Surrogate-model predictions

At the ML-predicted r2SCAN+rVV10 level, SrTl(111) (Pm3̄m) on a Pt(111) (Fm3̄m) substrate shows an ideal work of separation (W_sep) of 3.02 J/m2.
At the ML-predicted r2SCAN+rVV10 level, P-31m SrSb2O6(11-20) on Pnma TcP3(100) shows an ideal work of separation (W_sep) of 1.91 J/m2.